Calculated results with some random noise added

WSe2 (P63/mmc), Na migration by the interstitial mechanism, bulk 2H, charge +1 by approximate DFT (r2SCAN) (remark: r2SCAN's barrier changed by -0.11 eV from the smaller supercell to the larger, so it may not be converged in the cell's size) -> E_mig within the (0 0 1) plane 0.87 eV
aluminum oxide (Al2O3) (C2/m, #12), V_{Al}-mediated Si_{Al} diffusion, θ-phase, -2 charge state by approximate DFT (r2SCAN) -> barrier to migration in the [0 1 0] direction 3.1 eV
titania (TiO2) (P4_2/mnm, #136), interstitial Ag (Ag_{i}) diffusion, rutile, +2 charge state, unpaired electrons: 1 by approximate DFT (r2SCAN) (remark: The test that the top is a first-order saddle didn't settle) -> barrier to migration in the [0 0 1] direction 0.32 eV
scandia (Sc2O3) (Ia-3, #206), interstitial P (P_{i}) diffusion, bixbyite, -1 charge state by approximate DFT (r2SCAN) -> migration barrier in all three dimensions 1.16 eV
carbon (C) (Fd-3m, #227), interstitial Li (Li_{i}) diffusion, diamond-cubic, +1 charge state by approximate DFT (r2SCAN) -> migration barrier in all three dimensions 2.06 eV
silicon (Si), interstitial Mg (Mg_{i}) diffusion, +2 charge state by approximate DFT (r2SCAN) -> migration barrier in all three dimensions 0.99 eV
zinc telluride (ZnTe), interstitial Mn (Mn_{i}) diffusion, +2 charge state, unpaired electrons: 5 by approximate hybrid DFT (HSE06) -> migration barrier in all three dimensions 0.49 eV
zinc(II) oxide (ZnO), interstitial Cr (Cr_{i}) diffusion, +3 charge state, unpaired electrons: 3 by approximate DFT (r2SCAN) -> E_mig within the (0 0 1) plane 1.12 eV
disilicon dinitride oxide (Si2N2O) (Cmc2_1, #36), interstitial Au (Au_{i}) diffusion, orthorhombic, +1 charge state by approximate hybrid DFT (HSE06) -> barrier to migration in the [0 0 1] direction 0.37 eV
germania (GeO2) (P4_2/mnm, #136), interstitial Pd (Pd_{i}) diffusion, rutile, +2 charge state by approximate hybrid DFT (HSE06) -> barrier to migration in the [0 0 1] direction 0.64 eV
SnO2 (P42/mnm), Nb migration by the vacancy mechanism, rutile, on Sn's site, paired with a vacancy of Sn, charge -3 by approximate hybrid DFT (HSE06) -> barrier to migration in the [0 0 1] direction 3.15 eV
SiGe (F-43m), Ga migration by the interstitial mechanism, ordered zinc-blende, charge +1 by approximate hybrid DFT (HSE06) -> migration barrier in all three dimensions 1.26 eV